Estimates, from a fitted model

# ML-estimated Debye temperature θ_D [K]; ML-estimated enthalpy of formation from the elements [eV per atom]
Sn3Zn2Mn2Sr2, 240 -0.39
NbRh2B2, 400 -0.60
YPdSi, 327 -1.05
PrTeAs0.25W0.75, 212 -0.94
Sn0.47In0.53Te, 168 -0.34
Ir2La2I7, 120 -1.15
Ba4Li2Y4In2Si7, 292 -0.61
Bi5CoEr6, 186 -0.83